# Properties predicted by machine learning (not simulated directly)

Calculations on the (211) surface of N2Mg2Pd in P4/mbm with ML-r2SCAN yield a γ_surf of 1.26 J/m^2.
With ML-r2SCAN+rVV10, we obtain for the (010) surface of Mo2Rh3Pt3 in Imm2 a γ_surf of 2.70 J/m^2.
With ML-r2SCAN with HSE06 band edges, we obtain for H_i in Ba3Al2F12 in Pnnm (defect formation energy minimized over growth conditions) (remark: further charges may be stable) a formation energy (EF = Eg/2) of 1.27 eV.
With an ML model of the study of adsorption in HSE06 (starting from r2SCAN's structures), we obtain for the (001) surface of Ag5Zn2Al5 in C2/m a ΔE_ads(CO) at the HSE06 level of -0.23 eV.